Estimates, from a fitted model

For each compound: ML-estimated electron affinity χ [electron volts]; ML-estimated formation enthalpy [eV/atom]; ML-estimated E_g [eV]; ML-estimated Young's modulus [GPa]
Ga₀.₄In₀.₆P is 4.1, -0.42, 1.84, 100
Mn₂ZnN₂ is 2.9, -0.39, 1.54, 180
RbAl₂Br₇ is 2.0, -1.56, 5.60, 11
Sn₀.₉₉₆₆Te₀.₇O₀.₃ is 4.1, -0.57, 0.44, 44
Cs₅GeSb₃ is 1.4, -0.52, 0.91, 16
Y₂Zr₃N₆ is 2.7, -1.88, 1.88, 290
Cs2KWCl7 is 3.7, -1.78, 1.75, 18
Li₈Sb₂Se is 2.1, -0.87, 1.70, 62